Learned estimates of DFT results for known or invented materials

Q: What does ML-r2SCAN+rVV10 with HSE06 band edges give for P4/mmm CuAu(001) on P2/c InNbO4(010) (remark: this method failed a lab check)?
A: The electron barrier is 1.09 eV.